Q: What does ML-r2SCAN+rVV10 give for a-As12S44Se44 (remark: a learned potential made the glass)?
A: The density is 3.30 g/cm³.